Estimates from a network trained on simulations for known or invented materials:

InAuAl (space group P-62m, #189) was studied in ML-r2SCAN, where its lowest plasmon frequency equals 13 eV. Within ML-r2SCAN, PdCr4Ru (space group F-43m, #216) is found to have a lowest plasmon frequency of 10 eV. BaCaPd2In2 (space group P-3m1, #164) was studied in ML-r2SCAN, where its lowest plasmon frequency equals 9 eV. V2Cr3Si (space group P63/mmc) was studied in ML-r2SCAN, where its lowest plasmon frequency equals 21 eV. Within ML-r2SCAN, Ba3Y10Al2In2Cu2 (space group Pmm2) is found to have a lowest plasmon frequency of 11 eV. Within ML-r²SCAN+U, Ca3Sc2S7 (space group I4/mmm, #139) is found to have a lowest plasmon frequency of 2 eV. Within ML-r²SCAN+rVV10, GaLiCuTe3 (space group P21/m, #11) is found to have a lowest plasmon frequency of 14 eV. Within ML-r2SCAN, Sr6MnSb8Ir3 (space group P-3m1, #164) is found to have a lowest plasmon frequency of 14 eV. Ca12Hf9Ni2Sn3Pd6 (space group R-3m, #166) was studied in ML-r2SCAN, where its lowest plasmon frequency equals 12 eV. CaLaPdCd (space group F-43m) was studied in ML-r2SCAN, where its lowest plasmon frequency equals 11 eV. Sc3Mg (space group P4/nmm, #129) was studied in ML-r2SCAN, where its lowest plasmon frequency equals 12 eV. Dy5LaSe6 (space group C2/m, #12) was studied in ML-r2SCAN, where its lowest plasmon frequency equals 4 eV. Within ML-r2SCAN, Zr2Cu2SnSiAs2 (space group P-4m2) is found to have a lowest plasmon frequency of 18 eV. NiRu2CoAl4 (space group R-3m, #166) was studied in ML-r2SCAN, where its lowest plasmon frequency equals 21 eV. Sc6Fe16Ga7Sb (space group I4/mmm, #139) was studied in ML-r2SCAN, where its lowest plasmon frequency equals 16 eV. Within ML-r2SCAN, Ca3V10Sb7P (space group Amm2) is found to have a lowest plasmon frequency of 17 eV. Sc3RhZr2Sn3 (space group P-62m, #189) was studied in ML-r2SCAN, where its lowest plasmon frequency equals 15 eV. Ag2AuSb (space group I4/mmm) was studied in ML-r2SCAN, where its lowest plasmon frequency equals 11 eV. ScHfAg2Si2 (space group P3m1, #156) was studied in ML-r2SCAN, where its lowest plasmon frequency equals 15 eV. Within ML-r2SCAN, Ca3IrZn8 (space group R-3m, #166) is found to have a lowest plasmon frequency of 12 eV. Ti3V2GaSi3Mo (space group P4/mmm, #123) was studied in ML-r2SCAN, where its lowest plasmon frequency equals 19 eV. Zn2Al2Sn (space group I4/mmm, #139) was studied in ML-r2SCAN, where its lowest plasmon frequency equals 14 eV. Ti2NiPt (space group P21/m, #11) was studied in ML-r2SCAN, where its lowest plasmon frequency equals 14 eV. ordered TiGa0.75Al0.25 (space group Pmm2, #25) was studied in ML-r2SCAN, where its lowest plasmon frequency equals 17 eV. Within ML-r²SCAN+rVV10, Ca3Sr2Sb4 (space group I-4m2, #119) is found to have a lowest plasmon frequency of 9 eV. Within ML-r2SCAN, Ba2Sr2Sn3GeBi2 (space group Pmmn, #59) is found to have a lowest plasmon frequency of 11 eV. Within ML-r2SCAN, YNi2Ge2 (space group I4/mmm, #139) is found to have a lowest plasmon frequency of 17 eV. Sc3ZnFeIr2 (space group R-3m, #166) was studied in ML-r2SCAN, where its lowest plasmon frequency equals 14 eV. Within ML-r2SCAN, Sr2Cu3Rh5 (space group P-4m2) is found to have a lowest plasmon frequency of 9 eV. Within ML-r2SCAN, Mn2Al3GaNiRh (space group P1, #1) is found to have a lowest plasmon frequency of 18 eV. Within ML-r2SCAN, Sc2AuMg (space group Amm2, #38) is found to have a lowest plasmon frequency of 12 eV. Zr9Ga9Co3Si2Pt8 (space group I-4m2, #119) was studied in ML-r2SCAN, where its lowest plasmon frequency equals 16 eV.